ML estimates for real and hypothetical materials.

ML-r2SCAN meta-GGA gives the Ag1 Ge1 P3 Si1(010) surface [Cm] an E_ad of H using r²SCAN of -0.36 eV.

ML-RPBE predicts that the (0001) surface of Pt2Au3 [R-3m] has an E_ads(H) from RPBE of 0.26 eV.

an ML model of the study of adsorption in HSE06 (starting from r²SCAN+rVV10's structures) predicts that the C1 S2 Sn1 V2(0001) surface [P-3m1] has an E_ads(H) from HSE06 of 0.14 eV.

ML-r2SCAN meta-GGA predicts that the Hg1 In4 S8(0001) surface [P63/mmc] has a r2SCAN E_ad(OH) of 1.07 eV.

ML-r2SCAN meta-GGA gives the (01-12) surface of Hf3Zr5N8 [R-3m] an E_ad of Cl using r²SCAN of -2.59 eV.

ML-RPBE predicts that the Al2 As4 Mg1 Si1(010) surface [Cmcm] has an E_ads(N) from RPBE of 0.90 eV.

ML-RPBE predicts that the In2 P3 Rb1 Zn1(010) surface [Ama2] has an E_ads(H) from RPBE of 0.10 eV.

ML-RPBE predicts that the As2 Fe1 Hf2(10-11) surface [P63/mmc] has an E_ads(N) from RPBE of -1.54 eV.

ML-RPBE predicts that the Al1 Co1 Ga1(100) surface [P2/m] has an E_ads(C) from RPBE of 2.85 eV.

ML-RPBE gives the (10-10) surface of NiInGe [R3m] an E_ads(H) from RPBE of -0.03 eV.

ML-RPBE gives the (010) surface of CrB2 [Cmmm] an adsorption energy of CO calculated with the RPBE functional of -1.54 eV.

an ML model of the study of adsorption in HSE06+D4 (starting from r²SCAN's structures) predicts that the Mo1 P5 Pt3(013) surface [P21/c] has an adsorption energy of oxygen from HSE06 with the D4 dispersion correction of -0.16 eV.

ML-r2SCAN meta-GGA gives the B1 Fe1 Nb1(11-21) surface [P-62m] a r2SCAN E_ad(H2O) of -1.09 eV.

ML-RPBE gives the Al2 Ga1 Hf3 Ni1 Ru2(100) surface [Amm2] an adsorption energy of CO calculated with the RPBE functional of -1.81 eV.

ML-r2SCAN meta-GGA gives the Cd2 Fe4 Mg1 O36 Se8 W1(11-1) surface [P21/c] a r2SCAN E_ad(H2O) of -1.08 eV.

an ML model of the study of adsorption in HSE06 (starting from r²SCAN's structures) predicts that the Li3 S12 Te2(221) surface [Pbcn] has an E_ads(H) from HSE06 of -0.41 eV.

ML-RPBE predicts that the Cd1 Hg1 S1 Se1(01-13) surface [P3m1] has an E_ads(N) from RPBE of 2.53 eV.

an ML model of the study of adsorption in HSE06 (starting from r²SCAN's structures) predicts that the Ga2 Mn2 O7(211) surface [Fd-3m] has an E_ads(O) from HSE06 of 1.92 eV.

an ML model of the study of adsorption in HSE06 (starting from r²SCAN+rVV10's structures) predicts that the (111) surface of MoAlSi [Fdd2] has a HSE06 adsorption energy of CO of -2.14 eV.

an ML model of the study of adsorption in HSE06 (starting from r²SCAN's structures) predicts that the Co1 Cu1 Si4(01-12) surface [R-3m] has a HSE06 adsorption energy of CH3 of 0.08 eV.

ML-RPBE gives the Cd1 Mg4 S1 Se4(100) surface [Imm2] an E_ads(N) from RPBE of 2.05 eV.

an ML model of the study of adsorption in HSE06+D4 (starting from r²SCAN's structures) predicts that the Cr1 Ga9 Mg2(001) surface [P4/mmm] has a NH3 adsorption energy (HSE06+D4) of -0.82 eV.

an ML model of the study of adsorption in HSE06+D4 (starting from r²SCAN's structures) predicts that the Ni1 Si1 Sm1(210) surface [Pnma] has a CO adsorption energy (HSE06+D4) of -2.02 eV.

ML-RPBE predicts that the Au6 Ga1 Mn1(10-1) surface [C2/m] has an E_ads(H) from RPBE of 0.27 eV.